A fitted model's guesses for possibly hypothetical materials (not simulated directly).

a-(SiO2)0.67(BaO)0.22(CaO)0.11 by ML-r2SCAN+rVV10 (remark: a learned potential made the glass) => energy of formation from the elements -3.1 eV atom⁻¹
a-Ge9Se69S22 by ML-r2SCAN+rVV10 (remark: a learned potential made the glass) => energy of formation from the elements 0.0 eV atom⁻¹
a-Al17Se83 by ML-r2SCAN+rVV10 (remark: a learned potential made the glass) => energy of formation from the elements -0.3 eV atom⁻¹
amorphous Si51Al34La15 oxynitride with 59% N by ML-r2SCAN+rVV10 (remark: a learned potential made the glass) => energy of formation from the elements -2.0 eV atom⁻¹
a-(Ta2O5)0.74(Al2O3)0.26 by ML-r2SCAN+rVV10 (remark: a learned potential made the glass) => energy of formation from the elements -3.1 eV atom⁻¹
amorphous Zn68Se17Ga15 oxide by ML-r2SCAN+rVV10 (remark: a learned potential made the glass) => energy of formation from the elements -1.6 eV atom⁻¹
amorphous Ti59Sr26Sc15 oxynitride with 50% N by ML-r2SCAN+rVV10 (remark: a learned potential made the glass) => energy of formation from the elements -2.5 eV atom⁻¹
a-Ge3As19Te32Se46 by ML-r2SCAN+rVV10 (remark: a learned potential made the glass) => energy of formation from the elements 0.0 eV atom⁻¹
Ti42Zr31B27 metallic glass by ML-r2SCAN meta-GGA (remark: a learned potential made the glass) => energy of formation from the elements -0.2 eV atom⁻¹
a-Ge34As29Te20Se17 by ML-r2SCAN+rVV10 (remark: a learned potential made the glass) => energy of formation from the elements 0.0 eV atom⁻¹
Co58Fe10B32 metallic glass by ML-r2SCAN meta-GGA (remark: a learned potential made the glass) => energy of formation from the elements 0.0 eV atom⁻¹
a-(ZnO)0.557(SnO2)0.307(Al2O3)0.085(Ga2O3)0.051 by ML-r2SCAN+rVV10 (remark: a learned potential made the glass) => energy of formation from the elements -1.9 eV atom⁻¹